Estimates only: a machine-learned model predicted what each named method would give, and no value below is a calculation or measurement. Some random noise has been added.

The estimated r2SCAN+rVV10 value of the film-substrate work of separation (including relaxation, with the impurity remaining on the surface where it is more stable) for gold(111) bonded to TiO2-terminated cubic perovskite-structured strontium titanate (001) with an amount of oxygen equivalent to 1/4 ML in between (remark: this method failed a lab check: a work of adhesion's change between two substrates) is about 1.1 J m-2.
For a layer of nickel(001) on a substrate of rutile-structured ruthenium dioxide (110) with titanium at a coverage of 0.15 ML sandwiched between them (remark: not checked against measurements), we find the estimated r2SCAN work of separation after relaxation to be about 1.71 J m-2.
The estimated r2SCAN result for the work of separation after relaxation of an interface holding nitrogen at a coverage of 0.27 ML between silver(001) and Ta-terminated 211 MAX-structured Ta2AlC(0001) (remark: not checked against measurements) is 2.0 J m-2.
We consider cadmium(0001) deposited over 2.9e14 hydrogen atoms per square centimetre on M′-fergusonite-structured yttrium tantalate (-111) (remark: not checked against measurements), for which the estimated r2SCAN interfacial work of separation (both surfaces relaxed, impurity retained by the one that binds it more strongly) is 0.1 J m-2.
If you need the work of separation after relaxation for ruthenium aluminide (110) on rhombohedral oxyfluoride-structured yttrium oxyfluoride (0001) with chromium impurities at 1.3e15 cm⁻² trapped beneath the film (remark: not checked against measurements), estimated r2SCAN gives 0.9 J m-2.
If you need the work of separation (relaxed separated slabs minus the joined interface, per unit area, with the impurity on its preferred side) for tantalum(110) bonded to rhombohedral trifluoride-structured aluminum fluoride (10-10) with 13.3 atoms/nm² of phosphorus in between (remark: not checked against measurements), estimated r2SCAN gives 0.0 J m-2.
Note that the estimated r2SCAN relaxed work of adhesion for the antimony(0001)/TaN-terminated tantalum nitride (11-21) (ε-TaN type) boundary decorated with 7.9e14 atoms/cm² of manganese (remark: not checked against measurements) is 2.6 J m-2.
